According to ML-HSE, Al2Te2Se (Pm) has a predicted band gap of 2.54 eV.
According to ML-GGA-PBEsol, Al$_{3}$C$_{4}$Mn (P$\bar{6}$m2) has a shear modulus of 98 GPa.
At the ML-r2SCAN+rVV10 level, the PtSi(101)/K$_{2}$PtS$_{2}$(001) interface (remark: this method failed a lab check) shows a work of separation of 0.61 J/m².
According to ML-r2SCAN+rVV10, α-In$_{2}$Se$_{3}$ monolayer (octahedral In down)/TiC(100) has a unrelaxed work of separation of 0.57 J/m².
At the ML-r²SCAN level, one calcium and one lithium atom with their lattice sites swapped in CaLi$_{2}$O$_{2}$ (Pnma) (charge: 0) shows an energy to exchange two nearby atoms of 1.96 eV.
According to ML-r2SCAN and r2SCAN+rVV10, MgBeSe2 (P3m1) has an electronic permittivity of 5.02.
At the ML-r2SCAN on a learned potential's paths level, Vac$_{La}$ migration in AlGe$_{2}$La$_{2}$ (P4/mbm) (path: the easiest) shows a migration barrier of 1.83 eV.
At the ML-GW (G₀W₀@r2SCAN) level, Ce2PoO2 (I4/mmm) shows a predicted band gap of 1.07 eV.
According to ML-r²SCAN, As$_{7}$Ca$_{5}$Hf$_{6}$Mn$_{2}$P$_{4}$ (Pm) has a predicted band gap of 0.00 eV.
At the ML-r²SCAN level, V6Fe2Co4Ag3Te3 (I4/mmm) shows a predicted band gap of 0.00 eV.
According to ML-HSE, I$_{3}$PZn$_{3}$ (Pm) has a predicted band gap of 2.66 eV.
At the ML-HSE06+SOC level, the junction between In$_{0.25}$Ga$_{0.75}$As$_{0.3125}$Sb$_{0.6875}$ and GaAsSb (93.75% Sb) on a (001) GaSb substrate (remark: this method failed a lab check) shows a hole barrier from the first layer into the second of -0.08 eV.